Estimates from a network trained on simulations for materials that may not exist (not simulated directly):

Within ML-DFT-r2SCAN, EuZr₂UTi₈S₁₈ in #160 is found to have a spin polarisation at Fermi level of 59 %.